Estimates, from a fitted model

# ML-estimated band gap E_g [eV]; ML-estimated atomic volume Ω [Å³ per atom]
Tl2ZnSn0.1Ge0.9O4 = 3.12, 16.79
Cs2NaI3 = 5.48, 45.2
K2HfCu3H12 = 2.72, 10.83
Rb2Li3As3S7 = 2.42, 24.3
SmAgCdP2 = 0.97, 21.4
Sn2SbS1.65Se0.35I3 = 1.56, 33.1
MoS1.19Se0.81 (P63/mmc) = 1.73, 18.60
Sm2CoTeO6 = 2.54, 13.25
Ba3P2 (barium phosphide) = 1.09, 34.8
NbTl7Te6 = 0.65, 32.5
CTiO4 = 3.49, 11.27
Cu0.32In0.6Sb1.4Se3 = 0.98, 26.1
Hf2N2Se = 2.67, 14.96
LiIO2F2 = 4.76, 13.74
K2Zn(ZrSe3)2 = 1.56, 27.4
Sr3(SbO4)2 = 4.03, 14.23